Estimated by a model fitted to DFT

{"formula": "cubic AuZn (111)/A15 Nb3Te (111) junction", "xc": "estimated r2SCAN+rVV10", "work of separation [J/m²]": 3.69}
{"formula": "Pd (111)/C-terminated Ti3AlC (111) (antiperovskite type) interface", "xc": "estimated r2SCAN+rVV10", "remark": "this method has passed no lab check, and failed one on pairs that react", "work of separation [J/m²]": 4.45}
{"formula": "hexagonal Hf5Ge3 (0001)/trigonal BaMg2As2 (0001) junction", "xc": "estimated r2SCAN+rVV10", "remark": "this method failed a lab check: work of separation", "work of separation [J/m²]": 2.29}
{"formula": "orthorhombic SrSnO3 (001)/tetragonal Si3Ge (112) [diamond structure (110)] junction", "xc": "estimated r2SCAN+rVV10", "work of separation [J/m²]": 2.65}
{"formula": "CsCl-type NdCd (111)/corundum-type Mg4Nb2O9 (0001) junction", "xc": "estimated r2SCAN+rVV10", "remark": "this method failed a lab check: work of separation", "work of separation [J/m²]": 2.07}
{"formula": "CsCl-type ThTe (100)/CsCl-type TmTl (111) junction", "xc": "estimated r2SCAN+rVV10", "work of separation [J/m²]": 2.36}
{"formula": "WC-type ZrTe (11-20)/body-centered tetragonal In (110) junction", "xc": "estimated r2SCAN+rVV10", "work of separation [J/m²]": 1.32}
{"formula": "trigonal Ti2O (0001)/hexagonal TaB2 (10-11) junction", "xc": "estimated r2SCAN+rVV10", "work of separation [J/m²]": 4.65}
{"formula": "TiN (001)/ZnGa2O4 (001) (spinel type) interface", "xc": "estimated r2SCAN+rVV10", "remark": "this method failed a lab check: a work of adhesion's change between two substrates", "work of separation [J/m²]": 2.11}
{"formula": "tetragonal Zr3Ge (100)/tetragonal PaAs2 (001) junction", "xc": "estimated r2SCAN+rVV10", "work of separation [J/m²]": 2.52}
{"formula": "orthorhombic HfTe5 (010)/fcc Pt (110) junction", "xc": "estimated r2SCAN+rVV10", "work of separation [J/m²]": 1.83}
{"formula": "hexagonal GaN (0001)A/cubic C (111) junction", "xc": "estimated r2SCAN+rVV10", "work of separation [J/m²]": 3.95}
{"formula": "hexagonal VB2 (10-12)/PbFCl-type LaSF (001) junction", "xc": "estimated r2SCAN+rVV10", "remark": "this method failed a lab check: work of separation", "work of separation [J/m²]": 1.83}
{"formula": "fcc Ag (100)/cubic ScPt3 (110) junction", "xc": "estimated r2SCAN+rVV10", "work of separation [J/m²]": 3.18}
{"formula": "Pm-3m CoAl(100) on Fm-3m NaBr(100)", "xc": "estimated r2SCAN+rVV10", "remark": "this method failed a lab check: work of separation", "work of separation [J/m²]": 0.99}
{"formula": "P-62m Pd2Si(11-21) on I4/mcm W5Si3(110)", "xc": "estimated r2SCAN+rVV10", "work of separation [J/m²]": 3.65}
{"formula": "V (110)/ZnGa2O4 (001) (spinel type) interface", "xc": "estimated r2SCAN+rVV10", "remark": "this method failed a lab check: a work of adhesion's change between two substrates", "work of separation [J/m²]": 2.49}
{"formula": "fcc Pb (111)/cubic C (111) junction", "xc": "estimated r2SCAN+rVV10", "remark": "this method failed a lab check: work of separation", "work of separation [J/m²]": 2.43}
{"formula": "hexagonal ZrB2 (10-11)/hexagonal WB2 (0001) junction", "xc": "estimated r2SCAN+rVV10", "work of separation [J/m²]": 4.77}
{"formula": "Pm-3m ScRh3(110) on Pnnm RuSb2(110)", "xc": "estimated r2SCAN+rVV10", "remark": "this method failed a lab check: work of separation", "work of separation [J/m²]": 3.12}
{"formula": "B2 TbMg (100)/tetragonal BaTiO3 (110) junction", "xc": "estimated r2SCAN+rVV10", "remark": "this method failed a lab check: work of separation", "work of separation [J/m²]": 2.45}
{"formula": "MoSi2-type TaNi2 (001)/orthorhombic LaOS (201) junction", "xc": "estimated r2SCAN+rVV10", "remark": "this method failed a lab check: work of separation", "work of separation [J/m²]": 1.86}
{"formula": "tetragonal Ir3Si (101)/orthorhombic IrGe (001) junction", "xc": "estimated r2SCAN+rVV10", "work of separation [J/m²]": 3.46}
{"formula": "orthorhombic BaZnOS (011)/hexagonal MnTe (0001) junction", "xc": "estimated r2SCAN+rVV10", "work of separation [J/m²]": 0.68}
{"formula": "Ir (111)/B2O3 (01−11) (trigonal boria type) interface", "xc": "estimated r2SCAN+rVV10", "remark": "this method failed a lab check: a work of adhesion's change between two substrates", "work of separation [J/m²]": 0.48}
{"formula": "tetragonal AgIn5Se8 (001)/orthorhombic Sr2Nb2O7 (010) junction", "xc": "estimated r2SCAN+rVV10", "work of separation [J/m²]": 0.38}
{"formula": "Fm-3m Cu(110) on P21/c As2Se3(010)", "xc": "estimated r2SCAN+rVV10", "remark": "this method failed a lab check: work of separation", "work of separation [J/m²]": 1.13}
{"formula": "Cu (001)/C (110) (diamond structure) interface", "xc": "estimated r2SCAN+rVV10", "remark": "this method failed its lab check", "work of separation [J/m²]": 3.29}
{"formula": "tetragonal TaO2 (101)/orthorhombic PtSi (100) junction", "xc": "estimated r2SCAN+rVV10", "work of separation [J/m²]": 2.08}
{"formula": "cubic NbO (100)/rock-salt TbN (100) junction", "xc": "estimated r2SCAN+rVV10", "remark": "this method failed a lab check: work of separation", "work of separation [J/m²]": 2.91}
{"formula": "cubic VH2 (111)/fcc Cu (100) junction", "xc": "estimated r2SCAN+rVV10", "work of separation [J/m²]": 2.6}
{"formula": "cubic YIr2 (100)/perovskite GdScO3 (100) junction", "xc": "estimated r2SCAN+rVV10", "remark": "this method failed a lab check: work of separation", "work of separation [J/m²]": 2.04}